- Ca2NiV2 (C2/m): ML-DFT-r2SCAN bulk modulus under hydrostatic loading 44 GPa